β-In0.25Ga1.75O3/β-In0.5Ga1.5O3 on β-Al0.25Ga1.75O3(−201) was studied in an ML model of a dielectric-dependent hybrid+SOC (remark: this method failed a lab check), where its barrier height for electrons going from β-In<sub>0.25</sub>Ga<sub>1.75</sub>O<sub>3</sub> to β-In<sub>0.5</sub>Ga<sub>1.5</sub>O<sub>3</sub> equals -0.14 eV.

B2 Ca3 Pt7 (R-3m, no. 166) was studied in ML-r2SCAN meta-GGA, where its modulus of rigidity equals 68 GPa.

the (010) KBePO<sub>4</sub>·H<sub>2</sub>O surface (Pmn2<sub>1</sub>, no. 31) (from the bulk band edges) was studied in ML-r2SCAN meta-GGA, where its E<sub>vac</sub> − E<sub>VBM</sub> equals 5.83 eV.

the (100) Ba1 Fe3 P1 Pt6 Si2 surface (P4mm, no. 99) was studied in ML-r2SCAN meta-GGA, where its surface energy σ equals 1.25 J/m2.

amorphous Y<sub>0.64</sub>Ta<sub>0.24</sub>Si<sub>0.06</sub>Ti<sub>0.06</sub>O<sub>1.8</sub> was studied in ML-r2SCAN meta-GGA (remark: a learned potential made the glass), where its estimated electronic gap counting tail states equals 3.78 eV.

brownmillerite Ca<sub>2</sub>FeGaO<sub>5</sub> (at 300 K) was studied in ML-r²SCAN+U, where its lattice thermal conductivity without isotope scattering equals 3.4 W/m·K.

Cs4LaNb3At8F11 (P-1) was studied in ML-r²SCAN+rVV10, where its heat of formation equals -2.49 eV per atom.

Within ML-r²SCAN+rVV10, Bi3 In2 Sc4 Sr3 (Cmcm, no. 63) is found to have an ω<sub>p</sub> of 1.34 eV.